Learned estimates of DFT results

When YTm₂ZrTa₃O₁₄ [P-1] is calculated with ML-HSEsol, the electronic permittivity is 4.31.

When Ca₂Pu₃Mg₃Pa₂O₂₀ [P-1] is calculated with ML-HSE06, on the structure from r2SCAN+U, the electronic permittivity is 4.42.

When Ca₃Be₁₃B₂C₅N₆ [C2/c] is calculated with ML-HSE06, the electronic permittivity is 5.65.

When ordered GeSe₁.₅S₀.₅ [Pm] is calculated with ML-HSE06, the electronic permittivity is 6.94.

When Cs₃CuPbO₄ [P2₁/c] is calculated with ML-r2SCAN, the electronic permittivity is 3.71.

When SeSnO₄ [C2/m] is calculated with ML-r2SCAN+U and HSE06, the electronic permittivity is 3.64.

When NaNbBiRhO6 [P-1] is calculated with ML-r2SCAN, the electronic permittivity is 6.92.

We ran ML-r2SCAN on ordered ZnSi₀.₂Sn₀.₅Ge₀.₃P₂ [P-1] and found that its electronic permittivity is 10.5.

When Sr9Ca3Co8O24 [Cm] is calculated with ML-HSE06, the electronic permittivity is 4.45.

When LuMgGaTe₄ [I-4] is calculated with ML-r2SCAN, the electronic permittivity by r2SCAN is 7.21.

When Cs4BaSr3As4O12 [P21/c] is calculated with ML-HSE06, the electronic permittivity is 3.03.

When MgTlCl₃ [Pnma] is calculated with ML-r2SCAN and r2SCAN+rVV10, the electronic permittivity is 3.66.